Rough figures, taken from calculations and perturbed at random

monoclinic HfO2 (No. 14), Nb_Hf-Si_Hf associate
functional: approximate HSE06
binding energy for Nb_Hf⁰ + Si_Hf⁰ → (Nb_Hf–Si_Hf)⁰ (positive if bound): 0.12 eV